Output of a DFT surrogate for real and hypothetical materials (not simulated directly):

Formula & Space group & Functional & Result \\
\hline
amorphous Al66As34 oxynitride with 39% N & - & an ML model of a learned potential & density 3.54 g/cm³ \\
KGdSnCl₅ & Cmme & ML-r2SCAN & bulk modulus 17.3 GPa \\